crystal  symmetry  system  functional  remark  result
MnHgCd2S4  I-42m  -  ML-r2SCANh  -  electronic permittivity 5.7
YIn3 on an AlGaAs2(001) substrate  -  -  ML-r2SCAN  -  interface energy 0.1 J/m²
Ti3MnCo4  R-3m  neutral Mn-site vacancy (VMn), manganese chemical potential at its upper limit  ML-r2SCAN  -  formation energy 2.3 eV
C14H16FN5O3  P-1  -  ML-r2SCAN+rVV10  -  hole mass 11 m_e
Y6Ge3SeS2  C2/m  germanium–yttrium anti-site defect pair, charge: 0  ML-r2SCAN  -  energy to exchange two nearby atoms 7.7 eV
Cs5SnBiP2  P21/c  interstitial H  an ML model of the study of a defect (r2SCAN, against HSE06's band edges)  further charges may be stable  defect's formation energy in mid-gap, under the growth that favours it 0.8 eV
CeCo2B2C  I4/mmm  (110) surface  ML-r2SCAN  -  work function 3.3 eV
interface of β-AlxIn1−xGaO3 (x = 0.75) with β-AlxIn1−xGaO3 (x = 0.5), coherently strained to (001)-oriented β-Ga2O3  -  -  an ML model of a dielectric-dependent hybrid + SOC  this method failed a lab check  electron barrier from the first layer into the second -0.5 eV
Ni5Ga3Ge2  Cmcm  -  ML-r2SCAN  -  bulk modulus 159 GPa
amorphous Ge–Si–As–Se–S (20 at.% Ge, 16 at.% Si, 11 at.% As, 7 at.% Se and 46 at.% S)  -  -  ML-r2SCAN+D3  a learned potential made the glass  estimated gap without tail states 2.0 eV
C17H15NO3  P-1  -  ML-r2SCAN+rVV10  -  bulk modulus 13 GPa
BaSiO3(001)/SiSe2(100) interface  -  -  ML-r2SCAN+rVV10  this method failed a lab check  work of separation 0.2 J/m²
VAl10  P-31c  -  ML-r2SCAN  -  plasma frequency 4.2 eV
Si9O4N6  P-3  Al substituting for O (AlO)  ML-HSE06  further charges may be stable  transition level above valence band (+1/0) 1.2 eV
Sc3Cu2Al4  C2/m  -  ML-r2SCAN  -  phonon-limited resistivity at 300 K 31 μΩ cm
NdSe2(100)/InSb(111)A, lattice match 2  -  -  ML-r2SCAN+rVV10 with HSE06 band edges  4f levels left out  valence offset (film less substrate) -0.7 eV